Neural-network predictions for possibly hypothetical materials

When non-crystalline silicon aluminum oxynitride (Al/(Si+Al) = 0.42, N/(N+O) = 0.17) is calculated with ML-r2SCAN meta-GGA (remark: a learned potential made the glass), the energy of formation per atom is -2.61 eV atom⁻¹.
When PtTe on InP(001) is calculated with ML-r2SCAN meta-GGA, the specific interface energy γi is 0.49 J/m^2.
We ran ML-r2SCAN meta-GGA on paired Cr-on-Ag and Ag-on-Cr antisites in AgCrZr (P-62c) (charge: 0) and found that its defect formation energy E_form of a closely spaced antisite pair is 0.62 eV.
We ran ML-r2SCAN+rVV10 on non-crystalline Al0.74Mg0.21In0.05O1.39 (remark: a learned potential made the glass) and found that its Young's modulus is 144 GPa.